Machine-learning estimates for materials that may not exist.

compound	space group	theory	formation enthalpy [eV per atom]
FrFe2TeCl2	P21/m	ML-r2SCAN+rVV10	-1.0
BaNa8Sr3Te6S2	P-3m1	ML-r2SCAN+rVV10	-1.6
InP2Tl	I4/mcm	ML-r2SCAN+rVV10	0.0
C13H22N2O	P-1	ML-r2SCAN+rVV10	-0.2
Dy2Zn2Si	Cmmm	ML-r²SCAN	-0.6
B3ZrN4	R3m	ML-r²SCAN	-1.2
Cu2Pd6Pt4Sc	C2/m	ML-r²SCAN	-0.3
Al2B2CuMn2Mo2	Cmmm	ML-r²SCAN	-0.3